Surrogate-model predictions

* V(110) on NiSi(111) (MnP structure): estimated r2SCAN+rVV10 (remark: this method has passed no lab check, and failed one on pairs that react) interfacial cleavage energy 4.56 J/m2
* NaF(100) [Fm-3m] grown on NdPO4(010) [P21/c]: estimated r2SCAN+rVV10 work of separation (WoS) 0.46 J/m2
* Fm-3m Rh(100) on Cmcm YGe3(001): estimated r2SCAN+rVV10 work of separation (WoS) 4.06 J/m2
* GaN(0001)A [P63mc] grown on RbLaO2(0001) [R-3m]: estimated r2SCAN+rVV10 work of separation (WoS) 0.56 J/m2